Si0.5Se0.43In0.07 glass
functional: ML-r2SCAN+D3
remark: a learned potential made the glass
predicted band gap excluding tail states: 1.72 eV

silicon lanthanum titanium oxynitride glass (La/(Si+La+Ti) = 0.26, Ti/(Si+La+Ti) = 0.06, N/(N+O) = 0.4)
functional: ML-HSE06
remark: a learned potential made the glass
predicted band gap including tail states: 3.61 eV

amorphous Si68Al16Ti16 oxide
functional: ML-HSE06
remark: a learned potential made the glass
predicted band gap including tail states: 4.61 eV

germanium magnesium oxynitride glass (Mg/(Ge+Mg) = 0.16, N/(N+O) = 0.35)
functional: ML-HSE06
remark: a learned potential made the glass
predicted band gap including tail states: 3.46 eV